TlNbOCl4 [C2], neutral Cl vacancy, Cl-rich by ML-r2SCAN+rVV10 => E_f (unrelaxed) 3.30 eV
K2TaNbO6 [#8], neutral oxygen vacancy (V_O), O-rich limit by ML-r2SCAN meta-GGA => E_f (unrelaxed) 6.7 eV
Sc3Al [#139], neutral scandium vacancy (V_Sc), Sc-rich limit by ML-r2SCAN meta-GGA => E_f (unrelaxed) 1.79 eV
Fe8Ga2Si [#12], neutral iron vacancy (V_Fe), Fe-rich limit by ML-r2SCAN meta-GGA => E_f (unrelaxed) 1.28 eV
Zn3In [Pm-3n], neutral Zn vacancy, Zn-rich by ML-r2SCAN meta-GGA => E_f (unrelaxed) 0.409 eV
AgPtTe2 [#122], neutral silver vacancy (V_Ag), Ag-rich limit by ML-r2SCAN+rVV10 => E_f (unrelaxed) 0.69 eV
Eu2Si2O7 [P21/c], neutral Si vacancy, Si-rich by ML-r2SCAN meta-GGA => E_f (unrelaxed) 15.4 eV
Ba8RhNi5 [#82], neutral nickel vacancy (V_Ni), Ni-rich limit by ML-r2SCAN meta-GGA => E_f (unrelaxed) 0.54 eV